A fitted model's guesses for possibly hypothetical materials.

At the ML-r²SCAN level, SrMg₄O₅ (space group No. 166) shows a high-frequency dielectric constant ε∞ (r2SCAN) of 3.30.

According to ML-r²SCANh, BiIr₂SbS₂ (space group No. 4) has an ion-clamped dielectric constant of 15.8.

At the ML-HSE06 level, TlLa₃O₆ (space group No. 148) shows an ion-clamped dielectric constant of 4.10.

At the ML-HSE06 level, TcF₄ (space group No. 13) shows an ion-clamped dielectric constant of 2.85.

According to ML-r²SCAN, ZnV4O11 (space group C2/m) has a high-frequency dielectric constant ε∞ (r2SCAN) of 5.27.

According to ML-HSE06, LiBiSe₂ (space group No. 137) has an ion-clamped dielectric constant of 14.7.

At the ML-r²SCAN+U and HSE06 level, K₂Mn₃O₇ (space group No. 2) shows an ion-clamped dielectric constant of 4.30.

According to ML-r²SCAN, Ca2Mg3Be3GeS10 (space group Cm) has an ion-clamped dielectric constant of 4.92.

At the ML-HSE06 level, Na₂Bi₂Ti₃O₁₀ (space group No. 139) shows an ion-clamped dielectric constant of 5.03.

At the ML-r²SCAN level, Mg₃Ga₄O₉ (space group No. 2) shows a high-frequency dielectric constant ε∞ (r2SCAN) of 3.36.

According to ML-r²SCAN, SnCdO₂ (space group No. 62) has a high-frequency dielectric constant ε∞ (r2SCAN) of 6.16.

According to ML-r²SCAN+U, Sr₂NbWO₆ (space group No. 225) has an ion-clamped dielectric constant of 7.80.